Surrogate-model predictions

## TiO₂(112) (I4₁/amd)/orthorhombic HfGeTe₄(010) interface
ML-predicted r2SCAN+rVV10 results
interface separation energy: 0.22 J m⁻²

## cubic TmAu(100)/cubic TmMg(100) interface
ML-predicted r2SCAN+rVV10 results
interface separation energy: 2.9 J m⁻²